compound	symmetry	theory	predicted electronic band gap [eV]
MnNbSe2	P-4m2	ML-DFT-HSE06	0.0
USbS	P4/nmm	ML-DFT-HSE06	0.0